Estimated by a model fitted to DFT

## AlInP2(112) [P-4m2] [zincblende (110)]/titanium dioxide (112) [I41/amd] interface
estimated r2SCAN+rVV10 results
work of separation: 0.54 J m-2

## tungsten carbide (10-10) [P-6m2]/barium cerate (010) [Pnma] interface
estimated r2SCAN+rVV10 results
remark: this method failed a lab check: work of separation
work of separation: 1.52 J m-2

## chromium monoboride (021) [Cmcm]/MgPd(100) [Pm-3m] interface
estimated r2SCAN+rVV10 results
work of separation: 4.31 J m-2

## zirconia(110) [Pca21]/AlO2H(100) [Pnma] interface
estimated r2SCAN+rVV10 results
work of separation: 1.52 J m-2